Estimates for ideal, clean interfaces

compound & method & remark & result \\
\hline
WSe2(0001) [P6_3/mmc] with a TiO2(101) [P4_2/mnm] overlayer & ML-predicted r2SCAN+rVV10 & - & work of separation per unit area 0.3 J m-2 \\
P63/mmc Ta4AlC3(0001) on C2/m As2Te3(100) & ML-predicted r2SCAN+rVV10 & this method failed a lab check: work of separation & work of separation per unit area 2.8 J m-2 \\
AgInO2(01-12) [R-3m] with a Ba3In2O6(001) [I4/mmm] overlayer & ML-predicted r2SCAN+rVV10 & - & work of separation per unit area 0.9 J m-2 \\
Ta2C(10-10) [P-3m1] with a CuS(0001) [P6_3/mmc] overlayer & ML-predicted r2SCAN+rVV10 & - & work of separation per unit area 4.9 J m-2 \\
TiGe2(001) [Fddd] with a NbAs2(001) [C2/m] overlayer & ML-predicted r2SCAN+rVV10 & - & work of separation per unit area 2.8 J m-2 \\
K2PdCl4(111) [P4/mmm] with a NaLuS2(10-14) [R-3m] overlayer & ML-predicted r2SCAN+rVV10 & - & work of separation per unit area 0.4 J m-2 \\
Os(0001)/TaN-terminated ε-TaN-structured TaN(0001) & ML-predicted r2SCAN+rVV10 & this method has passed no lab check, and failed one on pairs that react & interface separation energy 3.5 J m-2 \\
InTaO4(010) [P2/c] with a Ti3O(10-10) [P-31c] overlayer & ML-predicted r2SCAN+rVV10 & this method failed a lab check: work of separation & work of separation per unit area 3.3 J m-2 \\
CoPt(101) [P4/mmm] with a Sc3InN(110) [Pm-3m] overlayer & ML-predicted r2SCAN+rVV10 & - & work of separation per unit area 2.9 J m-2 \\
BaSrTi2O6(100) [I4mm] [perovskite (110)] with an AgI(110) [F-43m] overlayer & ML-predicted r2SCAN+rVV10 & - & work of separation per unit area 0.6 J m-2 \\
RuAl(111) [Pm-3m] with an Y2BiO2(101) [I4/mmm] overlayer & ML-predicted r2SCAN+rVV10 & - & work of separation per unit area 2.4 J m-2 \\
TbHg(111) [Pm-3m] with a NdCd(111) [Pm-3m] overlayer & ML-predicted r2SCAN+rVV10 & - & work of separation per unit area 2.9 J m-2 \\
Nb2B3(010) [Cmcm] with an Ag(100) [Fm-3m] overlayer & ML-predicted r2SCAN+rVV10 & - & work of separation per unit area 2.7 J m-2 \\
DyCl3(001) [Cmcm] with a GeTe(11-20) [R3m] overlayer & ML-predicted r2SCAN+rVV10 & - & work of separation per unit area 0.2 J m-2 \\
I4/m Ta4N5(001) on P4/nmm LiOH(001) & ML-predicted r2SCAN+rVV10 & this method failed a lab check: work of separation & work of separation per unit area 1 J m-2 \\
AlO2H(100) [Pnma] with a LaSeF(10-12) [P6_3/mmc] overlayer & ML-predicted r2SCAN+rVV10 & - & work of separation per unit area 0.7 J m-2 \\
Nb3Ge(100) [Pm-3n] with a Ta5N6(10-10) [P6_3/mcm] overlayer & ML-predicted r2SCAN+rVV10 & - & work of separation per unit area 4.7 J m-2 \\
InBi(102) [P4/nmm] with an Al(111) [Fm-3m] overlayer & ML-predicted r2SCAN+rVV10 & - & work of separation per unit area 0.7 J m-2 \\
W(100) [Im-3m] with a Cu(111) [Fm-3m] overlayer & ML-predicted r2SCAN+rVV10 & - & work of separation per unit area 4.1 J m-2 \\
TaB(001) [Cmcm] with a Mo(100) [Im-3m] overlayer & ML-predicted r2SCAN+rVV10 & - & work of separation per unit area 5.7 J m-2 \\
BeS(111)A [F-43m] with a NbAu2(10-10) [P6/mmm] overlayer & ML-predicted r2SCAN+rVV10 & this method failed a lab check: work of separation & work of separation per unit area 2.1 J m-2 \\
TiB(001) [Pnma] with a W(100) [Pm-3n] overlayer & ML-predicted r2SCAN+rVV10 & - & work of separation per unit area 5 J m-2 \\
RbO(013) [Immm] with a Nb(110) [Im-3m] overlayer & ML-predicted r2SCAN+rVV10 & this method failed a lab check: work of separation & work of separation per unit area 0.3 J m-2 \\
Sr(10-11) [P6_3/mmc] with a Fe(110) [Im-3m] overlayer & ML-predicted r2SCAN+rVV10 & - & work of separation per unit area 2.2 J m-2 \\
Ca2Ge(001) [Pnma] with an YB2(10-10) [P6/mmm] overlayer & ML-predicted r2SCAN+rVV10 & this method failed a lab check: work of separation & work of separation per unit area 2.6 J m-2 \\
AlB2(0001) [P6/mmm] with a Ru4Si3(001) [Pnma] overlayer & ML-predicted r2SCAN+rVV10 & - & work of separation per unit area 4.1 J m-2 \\
SrHfO3(010) [Pnma] with an Ir3Si4(100) [Pnma] overlayer & ML-predicted r2SCAN+rVV10 & this method failed a lab check: work of separation & work of separation per unit area 1.8 J m-2 \\
P4/mmm NbRu(101) on P63/mmc ZrNi3(0001) & ML-predicted r2SCAN+rVV10 & - & work of separation per unit area 4.6 J m-2 \\
F-43m BAs(111)A on Fm-3m BaTe(100) & ML-predicted r2SCAN+rVV10 & - & work of separation per unit area 0.5 J m-2 \\
BaNb4O6(001) [P4/mmm] with a Na(110) [Im-3m] overlayer & ML-predicted r2SCAN+rVV10 & - & work of separation per unit area 1.2 J m-2 \\
GaAs(110) [F-43m] with a Hf3AlN(001) [Cmcm] overlayer & ML-predicted r2SCAN+rVV10 & this method failed a lab check: work of separation & work of separation per unit area 2.1 J m-2 \\
Fe(110)/LaGaO3(100) & ML-predicted r2SCAN+rVV10 & this method failed a lab check: a work of adhesion's change between two substrates & interface separation energy 1.8 J m-2 \\